ML-r²SCAN+U predicts that Na6MgO4 (sodium magnesium oxide) in #9 has a bulk modulus of 54 GPa.